Machine-learning estimates, not calculations

Ge-I, C_Ge-Na_i pair; ML-estimated HSE06; fixed-charge binding energy (q = +1): -0.13 eV
monoclinic HfO2, nearest-neighbour configuration of the I_O substitutional defect and the W-on-Hf substitution; surrogate HSE06; energy lowering upon pairing, I_O(+5) + W_Hf(+2) → I_O–W_Hf(+7): -1.65 eV
wurtzite GaN (space group P63mc), Li_Ga-Mo_Ga pair; surrogate HSE06; binding energy (attraction positive) for Li_Ga(-2) + Mo_Ga(+2) → Li_Ga–Mo_Ga(0): 2.09 eV
4H-SiC, O on the Si site next to Ti replacing a Si atom; estimated HSE06; reaction energy gain for O_Si(-1) + Ti_Si(-1) → O_Si–Ti_Si(-2): 1.1 eV